Estimates for ideal, clean interfaces

film of R-3m PtCoO2(01-12) on Pm-3m TiRu(110) by surrogate r2SCAN+rVV10 → ideal work of separation 3.9 J/m²
Pnnm CrB4(100) on Fm-3m Cu(100) by surrogate r2SCAN+rVV10 → ideal work of separation 3.6 J/m²
film of P63/mmc Pm(0001) on C2/c LuNbO4(22-1) by surrogate r2SCAN+rVV10 (remark: this method failed a lab check: work of separation) → ideal work of separation 1.9 J/m²
film of P-3m1 BaMg2Sb2(0001) on Pnma SnSe(100) by surrogate r2SCAN+rVV10 → ideal work of separation 0.6 J/m²
film of Fm-3m SrS(100) on P63/mmc LaSeF(10-12) by surrogate r2SCAN+rVV10 → ideal work of separation 0.9 J/m²
film of P4/nmm LaSF(101) on P4/nmm AgLaOS(001) by surrogate r2SCAN+rVV10 → ideal work of separation 0.9 J/m²
Re(0001) bonded to Ti-terminated Ti2AlN(0001) by surrogate r2SCAN+rVV10 (remark: this method has passed no lab check, and failed one on pairs that react) → ideal work of separation 5.6 J/m²
film of I4/mcm Mo5Ge3(110) on P6222 NbGe2(10-10) by surrogate r2SCAN+rVV10 → ideal work of separation 3.5 J/m²
P-3m1 Ho2O2Se(0001) on F-43m BAs(111)B by surrogate r2SCAN+rVV10 → ideal work of separation 1.4 J/m²
film of P-3m1 TiSe2(0001) on I4/m Nb5Te4(110) by surrogate r2SCAN+rVV10 → ideal work of separation 0.5 J/m²
film of Cmcm HfSi2(010) on Fd-3m ZnAl2O4(100) by surrogate r2SCAN+rVV10 (remark: this method failed a lab check: work of separation) → ideal work of separation 3 J/m²
I41md TaP(001) on Pm-3m Ti3AlC(110) by surrogate r2SCAN+rVV10 → ideal work of separation 4.9 J/m²
film of I-42m V3S(110) on Pm-3m LuPd(100) by surrogate r2SCAN+rVV10 → ideal work of separation 2.7 J/m²
Pnma Ir3Si4(100) on Cmc21 SrBi2Ta2O9(100) by surrogate r2SCAN+rVV10 (remark: this method failed a lab check: work of separation) → ideal work of separation 2.3 J/m²
film of I4/mmm TiAl3(112) on P42/n Hf3Ge(110) by surrogate r2SCAN+rVV10 → ideal work of separation 3.7 J/m²
film of P21/m TaSe3(001) on Pnma SrY2O4(001) by surrogate r2SCAN+rVV10 (remark: this method failed a lab check: work of separation) → ideal work of separation 1.1 J/m²